crystal, space group, system, method, remark, result
Li4MnO4 (lithium manganese oxide), Cmcm, "O_{i}, growth conditions most conducive to defect formation", ML-r²SCAN with HSE06 band edges, further charges may be stable, defect formation energy with EF halfway between the VBM and CBM 2.33 eV
Cd2ZnSe2S, Cmc2_1, "Eu_{Zn}, growth conditions most conducive to defect formation", ML-r²SCAN+rVV10 with HSE06 band edges, further charges may be stable, defect formation energy with EF halfway between the VBM and CBM 1.19 eV
alpha-GaGeTe, -, "I_{Te}, growth conditions most conducive to defect formation", ML-r²SCAN+rVV10 with HSE06 band edges, further charges may be stable, defect formation energy with EF halfway between the VBM and CBM 1.21 eV
Pr2SiO5, C2/c, "Cl on O's site, in the growth that favours it most", ML-r²SCAN with HSE06 band edges, further charges may be stable, defect formation energy with EF halfway between the VBM and CBM 0.54 eV
ZnCO3, R-3c, "Li_{Zn}, growth conditions most conducive to defect formation", ML-r²SCAN with HSE06 band edges, further charges may be stable, defect formation energy with EF halfway between the VBM and CBM -0.55 eV
Na5MgAl2Si2As7, Pmma, interstitial Bi, "an ML model of the study of a defect (r²SCAN+rVV10, against HSE06's band edges)", further charges may be stable, "formation energy of the defect with the Fermi level at mid-gap, under growth conditions that favour it 2.70 eV"
Bi3SbO7, C222_1, "F_{O}, growth conditions most conducive to defect formation", ML-r²SCAN with HSE06 band edges, further charges may be stable, defect formation energy with EF halfway between the VBM and CBM -0.02 eV
Cd3ZnO4 (cadmium zinc oxide), P-43m, "Cd_{i}, growth conditions most conducive to defect formation", ML-r²SCAN with HSE06 band edges, further charges may be stable, defect formation energy with EF halfway between the VBM and CBM -0.33 eV
RbCu2VS4 (rubidium copper vanadium sulfide), Ama2, "N_{S}, growth conditions most conducive to defect formation", ML-r²SCAN with HSE06 band edges, further charges may be stable, defect formation energy with EF halfway between the VBM and CBM 1.89 eV
KNbO3, P4mm, "Hf on Nb's site, in the growth that favours it most", ML-r²SCAN with HSE06 band edges, further charges may be stable, defect formation energy with EF halfway between the VBM and CBM -0.24 eV
LiGaZrSn2Ta2O13, C222_1, Rb_{i}, "an ML model of the study of a defect (r²SCAN, against HSE06's band edges)", further charges may be stable, "formation energy of the defect with the Fermi level at mid-gap, under growth conditions that favour it 5.07 eV"
C5H4, I-42m, B_{i}, "an ML model of the study of a defect (r²SCAN, against HSE06's band edges)", further charges may be stable, "formation energy of the defect with the Fermi level at mid-gap, under growth conditions that favour it 5.25 eV"
KCuS4 (potassium copper sulfide), C2/c, Mg_{Cu}, "an ML model of the study of a defect (r²SCAN, against HSE06's band edges)", further charges may be stable, "formation energy of the defect with the Fermi level at mid-gap, under growth conditions that favour it 1.38 eV"
Cu2SrGeSe4, I-42m, "F_{Se}, growth conditions most conducive to defect formation", ML-r²SCAN with HSE06 band edges, further charges may be stable, defect formation energy with EF halfway between the VBM and CBM 1.68 eV
Ag2GePtSe2, Fddd, "F_{Se}, growth conditions most conducive to defect formation", ML-r²SCAN with HSE06 band edges, further charges may be stable, defect formation energy with EF halfway between the VBM and CBM 1.24 eV
SrCeS3 (strontium cerium sulfide), P6_3/mmc, "S_{i}, growth conditions most conducive to defect formation", ML-r²SCAN with HSE06 band edges, further charges may be stable, defect formation energy with EF halfway between the VBM and CBM 0.87 eV
Hg3CdS4 (mercury cadmium sulfide), Pmn2_1, "Al_{Cd}, growth conditions most conducive to defect formation", ML-r²SCAN+rVV10 with HSE06 band edges, further charges may be stable, defect formation energy with EF halfway between the VBM and CBM -0.53 eV
GaN (gallium nitride), F-43m, "C_{N}, growth conditions most conducive to defect formation", ML-r²SCAN with HSE06 band edges, further charges may be stable, defect formation energy with EF halfway between the VBM and CBM 2.16 eV
SrCuSbOSe2, P2_1/m, "Sb_{Se}, growth conditions most conducive to defect formation", ML-r²SCAN with HSE06 band edges, further charges may be stable, defect formation energy with EF halfway between the VBM and CBM 1.42 eV
GaPO4, P3_121, "Ti_{Ga}, growth conditions most conducive to defect formation", ML-r²SCAN with HSE06 band edges, further charges may be stable, defect formation energy with EF halfway between the VBM and CBM 0.34 eV
KAs4O6I, P6/mmm, H_{i}, "an ML model of the study of a defect (r²SCAN, against HSE06's band edges)", further charges may be stable, "formation energy of the defect with the Fermi level at mid-gap, under growth conditions that favour it 1.51 eV"
Al4(P2S6)3, C2, "C_{S}, growth conditions most conducive to defect formation", ML-r²SCAN+rVV10 with HSE06 band edges, further charges may be stable, defect formation energy with EF halfway between the VBM and CBM 2.98 eV
zincblende MgTe, -, "Cu_{Mg}, growth conditions most conducive to defect formation", ML-r²SCAN with HSE06 band edges, further charges may be stable, defect formation energy with EF halfway between the VBM and CBM 0.34 eV
Be3Zn3P4 (beryllium zinc phosphide), Pm, "V_{P}, growth conditions most conducive to defect formation", ML-r²SCAN with HSE06 band edges, further charges may be stable, defect formation energy with EF halfway between the VBM and CBM 1.90 eV
BaSnF6, R-3, "K on Ba's site, in the growth that favours it most", ML-r²SCAN with HSE06 band edges, further charges may be stable, defect formation energy with EF halfway between the VBM and CBM -0.67 eV
SrLa2Al2O7 (strontium lanthanum aluminum oxide), I4/mmm, "N_{O}, growth conditions most conducive to defect formation", ML-r²SCAN with HSE06 band edges, further charges may be stable, defect formation energy with EF halfway between the VBM and CBM 1.57 eV
CsK2YBi2S6, P-1, "N on S's site, in the growth that favours it most", ML-r²SCAN with HSE06 band edges, further charges may be stable, defect formation energy with EF halfway between the VBM and CBM 2.82 eV
Mg5TeSe3S, R3m, "Se_{S}, growth conditions most conducive to defect formation", ML-r²SCAN with HSE06 band edges, further charges may be stable, defect formation energy with EF halfway between the VBM and CBM -0.10 eV
BaCu2GeSe4, P3_121, "Ni_{Cu}, growth conditions most conducive to defect formation", ML-r²SCAN+rVV10 with HSE06 band edges, further charges may be stable, defect formation energy with EF halfway between the VBM and CBM 0.59 eV
InP (indium phosphide), F-43m, Zn_{In}, "an ML model of the study of a defect (r²SCAN, against HSE06's band edges, with one trapped carrier's self-interaction removed)", further charges may be stable, "formation energy of the defect with the Fermi level at mid-gap, under growth conditions that favour it 0.24 eV"
ScInS3 (scandium indium sulfide), Cmc2_1, "N_{S}, growth conditions most conducive to defect formation", ML-r²SCAN+rVV10 with HSE06 band edges, further charges may be stable, defect formation energy with EF halfway between the VBM and CBM 1.63 eV
ZnInGaO4, R3m, "Al on Ga's site, in the growth that favours it most", ML-r²SCAN with HSE06 band edges, further charges may be stable, defect formation energy with EF halfway between the VBM and CBM 0.11 eV